Estimates, from a fitted model

For each compound: ML-estimated elastic constant C11 [GPa]; ML-estimated bulk modulus B [GPa]
Mn₃As₆.₂₅Te₀.₇₅ is 118 63
FeLu is 118 88
Ti₀.₈₄Zr₀.₁₄₃Hf₀.₀₇₇Al₀.₉₄ is 204 110
Sc₅P₀.₆B₂.₄ is 193 101
Ni₀.₀₀₂₃Ir₀.₉₉₇₇ is 579 352
Rb₃Y₂Br₉ is 28.7 14.3
MgSF8 is 27.5 14.4
Zr0.15Hf0.85Ga3 is 186 101
Fe0.83Ge0.17 is 227 145
Sn₅Mo is 118 70
molybdenum monocarbide is 618 351
SrSm₆C₃Cl₈ is 90 48.2
Sc2WO6 (P42/mnm) is 250 193
CS is 7.0 4.15
MnIrPb2O6 is 209 146
CeTi₂Ge₂ is 156 93
Fe₀.₉₄₀₅Co₀.₀₀₉₅O is 231 154
Bi₀.₂Pb₀.₈ is 52 40.4
AlN₀.₇As₀.₃ is 244 146
SiPd₂O₄ (R3̄) is 199 125
Ge₂HfO₆ is 388 219
Be₂SnO₄ is 323 194
Hf₀.₉₈Ta₀.₀₂N₀.₈ is 453 244
Rb(AlRh)₂ is 117 44.9